README: all listed values are machine-learned estimates of what the stated method would give and should not be cited as calculations or measurements. Some random noise has been added.

The predicted binding energy (neutral defects, isolated defects minus complex) for the complex formed by H at a substitutional site and a Mo interstitial (H_Ge–Mo_i) in germanium (Ge), using ML-predicted HSE06, is 2.36 eV.
Density functional theory with ML-predicted HSE06 puts the interstitial-to-cluster binding energy for diamond cubic Si (Fd-3m) containing interstitial Cu attached to the S2V complex (remark: all defects neutral) at about 2.41 eV.
In ML-predicted HSE06, the E_b (neutral pair from neutral constituents, energy cost of separating the pair) associated with the (Bi_S–N_S) defect complex in 2H-WS2 (No. 194) is about 0.8 eV.
Method: ML-predicted r2SCAN+rVV10; property: interfacial work of separation (both surfaces relaxed, impurity retained by the one that binds it more strongly); structure: Sn(100)/KCl(001) with 1.2e15 atoms/cm² of B between film and substrate (remark: this method failed a lab check: a work of adhesion's change between two substrates); value: 0.27 J m-2.
The ML-predicted HSE06 data give the complex binding energy (energy cost of separating the pair) for neutral defects for interstitial S next to interstitial Sc in zinc-blende SiGe (F-43m, an ordered alloy) as 1.61 eV.
The entry for the Cd(0001)/B-terminated ZrB₂(0001) boundary decorated with 0.92 ML of O (remark: this method has passed no lab check, and failed one on pairs that react) records the ML-predicted r2SCAN+rVV10 relaxed interfacial work of separation as 1.0 J m-2.
The ML-predicted HSE06 data give the binding energy Eb for neutral defects (> 0 is attractive) for the Sc-Ta pair (Sc_i–Ta_Zr) in ordered Hf0.5Zr0.5O2 (Pc, #7, an ordered alloy) as about 0.1 eV.
The ML-predicted HSE06 number for the E_bind (neutral pair from neutral constituents, positive means attraction) of the iron-carbon pair (Fe_Ge–C_i) in α-germanium is 2.44 eV.
Turning to the Pd(111)-on-SrSnO₃(001) interface carrying a sheet density of 1.1e15 Cl atoms per cm² (remark: this method failed a lab check: a work of adhesion's change between two substrates), the ML-predicted r2SCAN+rVV10 relaxed separation work (lower of the values for leaving the impurity on the film or on the substrate) amounts to 0.67 J m-2.
The value we adopt for the ML-predicted HSE06 total association energy (energy released when the vacancy and all dopants come together, all species neutral) of a dopant-vacancy complex of composition Se2InV in germanium (Ge) is 5.8 eV.
The ML-predicted r2SCAN data give the interface segregation energy for Se occupying one Si site located at the Si(110)/Zn boundary (remark: an idealized interface) as about -2.2 eV.
The ML-predicted HSE06 stepwise interstitial binding energy for an extra Co atom between lattice sites added to the dopant-decorated vacancy GaV in diamond cubic Si (Fd-3m) (remark: all defects neutral) is 3.63 eV.
With ML-predicted HSE06, the binding energy Eb (energy cost of separating the pair) for neutral defects for the Y_Si–Na_i pair in zinc-blende Si0.5Ge0.5 (ordered alloy structure) is 2.4 eV.
For reference, the ML-predicted r2SCAN solute segregation energy (energy with the dopant at its preferred interface site less that with it in the semiconductor) for PtSi (MnP type) on Ge(111) with the Zn interstitial at the interface (remark: an idealized interface) is -2.3 eV.
System: the complex formed when the O interstitial joins the Sb2V complex in diamond cubic Si (Fd3̄m) (remark: all defects neutral); functional: ML-predicted HSE06; incremental interstitial binding energy: 2.3 eV.
Checked the ML-predicted HSE06 binding energy for neutral defects (positive means attraction) for In on Si's site next to interstitial Pd in zinc-blende SiGe (F-43m, an ordered alloy) and got about 0.7 eV.
With the ML-predicted r2SCAN functional, the interface segregation energy (referenced to the dopant inside the semiconductor, negative if the best interface site attracts it) for substitutional B on the Si site at the interface between HfGa₃ and Si(110) (remark: an idealized interface) works out to -1.0 eV.
Evaluating the work of separation (relaxed, with the impurity staying on whichever surface gives the lower energy) for a layer of Sn(100) on a substrate of NbO(110) with H at 0.62 monolayer coverage sandwiched between them (remark: not checked against measurements) with ML-predicted r2SCAN gives 0.8 J m-2.
